Formula & Symmetry & System & Method & Remark & Transition level above valence band (+1/0) [eV] \\
\hline
Ge$_{3}$MoPt$_{2}$Se$_{5}$S$_{6}$ & P$\bar{1}$ & point defect V$_{S}$ & ML-DD-RSH-CAM & further charges may be stable & 0.4 \\